| Formula | Method | Remark | Predicted optical band gap Eg from the Tauc plot [eV] |
|---|---|---|---|
| amorphous Hf0.92Ge0.08O1.66N0.226 | ML-r2SCAN with HSE06's shift | a learned potential made the glass; this method failed a lab check | 4.3 |